Estimates for ideal, clean interfaces

Formula, Functional, Remark, Result
monoclinic LaTaO4 (100) on top of cubic Li2S (110), surrogate r2SCAN+rVV10, -, interface separation energy 1.4 J/m²
tetragonal Nb5Se4 (110) on top of monoclinic ScNbO4 (010), surrogate r2SCAN+rVV10, this method failed a lab check: work of separation, interface separation energy 0.9 J/m²
Pd (111) in contact with baddeleyite-type HfO2 (001), surrogate r2SCAN+rVV10, this method failed a lab check: a work of adhesion's change between two substrates, work of interfacial separation per unit area 1.4 J/m²
half-Heusler ThNiSn (100) on top of tetragonal Bi2OS2 (001), surrogate r2SCAN+rVV10, -, interface separation energy 1.7 J/m²
Pm-3m YAg(100) on I4/mmm Ba2SnO4(001), surrogate r2SCAN+rVV10, this method failed a lab check: work of separation, interface separation energy 1.5 J/m²
P-62m Pt2Ge(10-10) on Fm-3m Pt(110), surrogate r2SCAN+rVV10, -, interface separation energy 3.9 J/m²
Pmn21 WTe2(001) on P63/mmc Dy(0001), surrogate r2SCAN+rVV10, -, interface separation energy 1.7 J/m²
hexagonal Zr5Al3C (10-10) on top of orthorhombic Bi2TeO5 (100), surrogate r2SCAN+rVV10, this method failed a lab check: work of separation, interface separation energy 1.7 J/m²
Pm-3m SrMg(100) on I-4 ZnGa2Te4(100), surrogate r2SCAN+rVV10, this method failed a lab check: work of separation, interface separation energy 1.8 J/m²
rock-salt TbTe (100) on top of tetragonal Ti4O5 (100), surrogate r2SCAN+rVV10, -, interface separation energy 1.6 J/m²
CuZn(110) on KCl(001) (rock salt structure), surrogate r2SCAN+rVV10, this method failed a lab check: a work of adhesion's change between two substrates, work of interfacial separation per unit area 0.3 J/m²
tetragonal ZrS (001) on top of hexagonal AlN (10-10), surrogate r2SCAN+rVV10, this method failed a lab check: work of separation, interface separation energy 0.8 J/m²
Pm-3m ScPt(111) on Pbcm PbO(100), surrogate r2SCAN+rVV10, this method failed a lab check: work of separation, interface separation energy 1 J/m²
hexagonal NiAs (10-10) on top of orthorhombic ScSi (001), surrogate r2SCAN+rVV10, -, interface separation energy 2 J/m²
tetragonal WSi2 (001) on top of cubic LaNi2 (100), surrogate r2SCAN+rVV10, -, interface separation energy 3.7 J/m²
tetragonal TiAl3 (101) on top of cubic CsF (110), surrogate r2SCAN+rVV10, this method failed a lab check: work of separation, interface separation energy 1 J/m²
orthorhombic Au2O3 (110) on top of tetragonal BaTiO3 (110), surrogate r2SCAN+rVV10, -, interface separation energy 2.2 J/m²
cubic MgAg (100) on top of wurtzite CuI (11-20), surrogate r2SCAN+rVV10, this method failed a lab check: work of separation, interface separation energy 0.9 J/m²
β′-TaRu (110) on top of tetragonal TaO2 (110), surrogate r2SCAN+rVV10, -, interface separation energy 2.8 J/m²
tetragonal BaNb7O9 (001) on top of tetragonal LaCuOSe (100), surrogate r2SCAN+rVV10, this method failed a lab check: work of separation, interface separation energy 1.4 J/m²
monoclinic Gd3BiO3 (20-1) on top of orthorhombic GeF2 (100), surrogate r2SCAN+rVV10, -, interface separation energy 1.5 J/m²
fcc Rh (100) on top of tetragonal CrO2 (110), surrogate r2SCAN+rVV10, -, interface separation energy 2.3 J/m²
P21212 Pd7Se4(100) on Cmcm MgTi2O5(110), surrogate r2SCAN+rVV10, this method failed a lab check: work of separation, interface separation energy 1 J/m²
rock-salt KI (100) on top of orthorhombic ScAlO3 (100), surrogate r2SCAN+rVV10, -, interface separation energy 0.7 J/m²
cubic Co2MnSi (110) on top of cubic LaPb3 (110), surrogate r2SCAN+rVV10, -, interface separation energy 2.1 J/m²
Cmcm ZrGe2(010) on P213 RuSi(100), surrogate r2SCAN+rVV10, this method failed a lab check: work of separation, interface separation energy 3.1 J/m²
cubic Pd3Sn (111) on top of trigonal BaMg2Sb2 (0001), surrogate r2SCAN+rVV10, this method failed a lab check: work of separation, interface separation energy 1.4 J/m²
cubic SrPd2 (110) on top of fcc Au (110), surrogate r2SCAN+rVV10, -, interface separation energy 2.5 J/m²
Pm-3m YMg(100) on P4/nmm LaCuOSe(100), surrogate r2SCAN+rVV10, this method failed a lab check: work of separation, interface separation energy 2.1 J/m²
hexagonal Cr2AlC (10-10) on top of hexagonal Pr (0001), surrogate r2SCAN+rVV10, -, interface separation energy 2.5 J/m²
trigonal Ti3O (0001) on top of rhombohedral CrCl3 (0001), surrogate r2SCAN+rVV10, this method failed a lab check: work of separation, interface separation energy 1 J/m²
fcc Ni (111) on top of monoclinic Ni3Sn4 (20-1), surrogate r2SCAN+rVV10, -, interface separation energy 3.1 J/m²